Machine-learning estimates, not calculations

formula; space group; case; method; remark; result
wurtzite ZnO; -; H_i-Zn_i complex; estimated HSE06; shallow levels aren't counted; transition level above valence band (+3/+1) 2.21 eV
Hf0.5Zr0.5O2 in hafnia's polar orthorhombic form, with Hf and Zr in alternate (001) planes; -; nearest-neighbour pair of K at an interstitial site and W at a site normally held by Hf; ML-predicted HSE06; shallow levels aren't counted; -3/-5 thermodynamic level (from VBM) 5.39 eV
HfO2; Pca21; W on the Hf site next to an O interstitial; ML-HSE06; shallow levels aren't counted; transition level above valence band (-5/-6) 5.33 eV
α-Al2O3; -; Sr on Al's site next to a vacancy of O; estimated HSE06; shallow levels aren't counted; position of the +2/+1 level above the VBM 0.54 eV
4H-SiC; P63mc; Nb on the C site paired with an extra, interstitial C atom; ML-HSE06; shallow levels aren't counted; transition level above valence band (+1/0) 1.86 eV
wurtzite GaN; P63mc; nearest-neighbor pair of an extra, interstitial Co atom and a Se_N substitution; surrogate HSE06; shallow levels aren't counted; energy of the +3/+2 transition above the valence band top 0.75 eV
bulk hexagonal BN; -; single As atom replacing N in the first coordination shell of the O_N substitutional defect; ML-predicted HSE06; shallow levels aren't counted; 0/-1 level, VBM-referenced 5.08 eV
wurtzite AlN; P63mc; interstitial potassium beside arsenic replacing a nitrogen atom; ML-predicted HSE06; shallow levels aren't counted; +2/+1 level relative to the VBM 0.81 eV